SrP3 in P21/c by ML-r2SCAN+rVV10 -> estimated band gap 0.78 eV
Ga2InZnMg7Ba2 in Cm by ML-r²SCAN -> formation energy -0.24 eV/atom
interface of Al0.8125Ga0.1875As0.4375P0.5625 with AlP, strained to AlP (110) by ML-HSE06 + SOC (remark: this method failed a lab check) -> hole barrier from the first layer into the second 0.49 eV
CoMnGe2 in P6/mmm by ML-r²SCAN -> resistivity at 300 K 26.7 μΩ cm
ZnI2·2H2O in C2/m by ML-r2SCAN+rVV10 -> electron effective mass 0.34 m_e
Al3Sc(111) on ZrO2(100) (polar orthorhombic hafnia structure) by ML-r2SCAN+rVV10 with HSE06 band edges -> electron barrier 1.16 eV
CuNi4Nb3Ti2Ge5 in I-4m2, temperature: 300 by ML-r²SCAN -> mean lattice thermal conductivity with one isotope of each element at 300 K by the Boltzmann equation in r2SCAN 17.5 W/(m K)
Bi in the Ti matrix (T = 600 K) by ML-r²SCAN -> free energy of segregation to grain boundaries -0.38 eV
ML WSSe (S side down) contacted by Os (10-10) by ML-r2SCAN+rVV10 with HSE06 band edges (remark: this method failed a lab check) -> electron barrier 0.73 eV
WNi4/Si (111), with Pt segregated at the interface by ML-r²SCAN -> interface energy -0.85 J/m²
Co (0001)/CaO (001) stack by ML-r2SCAN+rVV10 with HSE06 band edges -> electron barrier 2.63 eV
MgHg3As16 in P-1 by ML-r²SCAN -> mean lattice thermal conductivity with one isotope of each element at 300 K by the Boltzmann equation in r2SCAN 0.52 W/(m K)
Y3Si5/InAs (100) by ML-r²SCAN -> interface energy 0.01 J/m²
LiCl in Fm-3m, (331) face, from the bulk band edges by ML-r²SCAN -> ionization potential 7.63 eV
K3TbSm2W6O24 in P-1 by ML-r²SCAN -> electron effective mass 9.5 m_e
Ga2Zn2MnP4 in P2221 by ML-r2SCAN+rVV10 -> shear modulus 46.1 GPa
BiZn4BeLi3S8 in P-62c by ML-r2SCAN+rVV10 -> formation energy -1.02 eV/atom
Ti5NbIn2 in I4/mmm, (116) surface by ML-r²SCAN -> surface energy 1.83 J/m2
Pnma Co2Si(001) on Ia-3 Tm2O3(110) by ML-r2SCAN+rVV10 with HSE06 band edges (remark: this method failed a lab check; 4f levels left out) -> electron barrier 1.99 eV
Ge3Te4 in R-3m, (0001) face by ML-r2SCAN+D3 -> surface energy 0.09 J/m2
Ta2CrMn8Al in P3m1 by ML-r²SCAN -> plasma frequency 1.42 eV
Ni9Cu10Ga7Ti42Ta4 in F-43m by ML-r²SCAN -> resistivity at 300 K 180 μΩ cm
Ne in Fm-3m, Ne migration by the interstitial mechanism, path: the easiest by ML-HSE06 on a learned potential's paths -> migration barrier 0.01 eV
Bi2CSe4 in R3m by ML-r2SCAN+rVV10 -> shear modulus 16.5 GPa